Estimated by a model fitted to DFT

At the ML-r2SCAN+rVV10 level, CrB-type TaB(010) deposited on trigonal BaMg₂P₂(0001) (remark: this method failed a lab check: work of separation) shows a work of separation (WoS) of 2.07 J m⁻².
According to ML-r2SCAN+rVV10, Pm-3n V3Sb(111) on P42/mnm TaO2(110) has a work of separation (WoS) of 2.9 J m⁻².
At the ML-r2SCAN+rVV10 level, P63/mmc C(0001) on C2/m Nb6C5(11-1) shows a work of separation (WoS) of 1.22 J m⁻².
According to ML-r2SCAN+rVV10, B1 HoS(100) deposited on fcc Cu(100) has a work of separation (WoS) of 1.72 J m⁻².